Q: What does ML-r²SCAN give for tetragonal ErTi4Al5CrGa2 in I4/mmm?
A: The L* (CIELAB colour) is 77.0.

Task: estimate the ML-r²SCAN result for orthorhombic Ga4Rh2Zn in Cmcm.
Answer: L* (CIELAB colour) 76.6

Q: What does ML-r²SCAN give for tetragonal Cr4As in I4/m?
A: The L* (CIELAB colour) is 77.2.

Task: estimate the ML-r²SCAN result for tetragonal La2NFe3As4 in P-4m2.
Answer: L* (CIELAB colour) 72.9

Task: estimate the ML-r²SCAN result for trigonal SrSmZnSiAu in P3m1.
Answer: L* (CIELAB colour) 76.8

Q: What does ML-r²SCAN give for monoclinic Sc5Bi3P in Pm?
A: The L* (CIELAB colour) is 71.9.

Task: estimate the ML-r²SCAN result for monoclinic Sc2Rh3Zn2 in C2/m.
Answer: L* (CIELAB colour) 76.6

Task: estimate the ML-r²SCAN result for orthorhombic Y5Rh2Ga5 in Immm.
Answer: L* (CIELAB colour) 76.2

Task: estimate the ML-r²SCAN result for tetragonal La4Rh3Zn in I4/mmm.
Answer: L* (CIELAB colour) 76.9

Q: What does ML-r²SCAN give for orthorhombic Sn2Te2MoPd7Ru in Cmc21?
A: The L* (CIELAB colour) is 80.9.

Q: What does ML-r2SCAN+rVV10 give for monoclinic LiV3S4 in C2/m?
A: The L* (CIELAB colour) is 61.7.

Task: estimate the ML-r²SCAN result for tetragonal HfPd7As2 in I4/mmm.
Answer: L* (CIELAB colour) 80.2

Task: estimate the ML-r²SCAN result for Ba2Au3Mg4Sb in P-4m2.
Answer: L* (CIELAB colour) 81.0

Task: estimate the ML-r²SCAN result for monoclinic Ca2Ir2Sn2B in C2/m.
Answer: L* (CIELAB colour) 71.0

Q: What does ML-r²SCAN give for CaIr2Bi3 in P2/m?
A: The L* (CIELAB colour) is 77.4.

Q: What does ML-r²SCAN give for RuCuZn in P4/nmm?
A: The L* (CIELAB colour) is 84.7.

Task: estimate the ML-r²SCAN result for monoclinic Ca3S2In4 in C2/m.
Answer: L* (CIELAB colour) 75.1

Task: estimate the ML-r²SCAN result for monoclinic Th2Zn6Cu6Si9Ir2 in Cm.
Answer: L* (CIELAB colour) 79.8

Q: What does ML-r²SCAN give for orthorhombic Y2Pd2Mn in Immm?
A: The L* (CIELAB colour) is 77.1.

Task: estimate the ML-r²SCAN result for hexagonal BaLa3Cu2 in P6/mmm.
Answer: L* (CIELAB colour) 82.2

Task: estimate the ML-r²SCAN result for monoclinic Sr3LaZn4Si8Pd4 in Pm.
Answer: L* (CIELAB colour) 73.9

Q: What does ML-r²SCAN give for rhombohedral ScZnGe in R-3m?
A: The L* (CIELAB colour) is 76.7.

Task: estimate the ML-r²SCAN result for tetragonal Ti3In9GaSn2 in P4/mmm.
Answer: L* (CIELAB colour) 83.3

Q: What does ML-r²SCAN give for tetragonal La15Nd5Ag3PdRu8 in I4/mcm?
A: The L* (CIELAB colour) is 80.4.

Task: estimate the ML-r²SCAN result for tetragonal Cr2ZrPd9 in P4/mmm.
Answer: L* (CIELAB colour) 79.8

Q: What does ML-r²SCAN give for rhombohedral YPZn17 in R3m?
A: The L* (CIELAB colour) is 85.5.

Q: What does ML-r²SCAN give for ScNiPtAl in F-43m?
A: The L* (CIELAB colour) is 71.0.

Q: What does ML-r²SCAN give for tetragonal Sr2LaIn15Ni3 in I4/mmm?
A: The L* (CIELAB colour) is 85.7.

Q: What does ML-r²SCAN give for orthorhombic Ca3Sc4In4Mo3 in Imma?
A: The L* (CIELAB colour) is 78.0.

Task: estimate the ML-r²SCAN result for monoclinic La3Ir4Ag4 in Cm.
Answer: L* (CIELAB colour) 78.2

Task: estimate the ML-r²SCAN result for LaFIr2Al in Imm2.
Answer: L* (CIELAB colour) 74.5

Q: What does ML-r²SCAN give for tetragonal Ni2RhAgC in P4/mmm?
A: The L* (CIELAB colour) is 77.7.